Approximate values from a learned model for possibly hypothetical materials (not calculations):

According to ML-r²SCAN, the Rh–Sn antisite pair in Y8Fe3Sn8Rh [P4/mmm] (charge: 0) has a formation energy of a close antisite pair of 1.22 eV.

At the ML-r²SCAN+rVV10 level, single-layer PdS2 supported on PdBi2 shows an unrelaxed work of adhesion of 0.39 J/m².

At the ML-RPBE level, the (0001) surface of YPt [P-3m1] shows a DFT-RPBE adsorption energy E_ads of N of -0.23 eV.

At the ML-r²SCAN+rVV10 with HSE06 band edges level, Bi(0001) on CaF2(110) (fluorite structure) shows a Schottky barrier to the conduction band of 4.99 eV.